Rough figures, taken from calculations and perturbed at random

approximate HSE06 run on alpha-Al2O3, single Zn atom replacing Al adjacent to Ca substituting for Al finished: complex binding energy for total charge -2 = -0.39 eV